Surrogate-model predictions

| Compound | Method | Remark | Ideal work of separation [J/m2] |
|---|---|---|---|
| W(110)/Ta3N5(110) interface | ML-estimated r2SCAN+rVV10 | this method failed its lab check | 2.79 |
| film of NbB(001) (Cmcm) on PbTiO3(110) (Pm-3m) | ML-estimated r2SCAN+rVV10 | this method failed a lab check: work of separation | 2.46 |
| film of Nb(100) (Im-3m) on V5Si3(100) (I4/mcm) | ML-estimated r2SCAN+rVV10 | - | 5.45 |
| film of Zr2Ni(110) (I4/mcm) on La2O3(0001) (P-3m1) | ML-estimated r2SCAN+rVV10 | this method failed a lab check: work of separation | 1.88 |
| Fddd TiGe2(001) on Pnma LaBO3(100) | ML-estimated r2SCAN+rVV10 | this method failed a lab check: work of separation | 1.27 |
| film of TiRu(110) (Pm-3m) on ZrO2(110) (Fm-3m) | ML-estimated r2SCAN+rVV10 | this method failed a lab check: work of separation | 2.37 |
| film of WSi2(110) (I4/mmm) on Nb3Sn(100) (Pm-3n) | ML-estimated r2SCAN+rVV10 | - | 3.64 |
| film of Pt2Ge(10-11) (P-62m) on ZrO2(11-1) (P21/c) | ML-estimated r2SCAN+rVV10 | this method failed a lab check: work of separation | 1.28 |